crystal, method, electron barrier height [eV]
Zr(0001) on top of Li₂O(111), ML-r2SCAN+rVV10 with HSE06 band edges, 3.88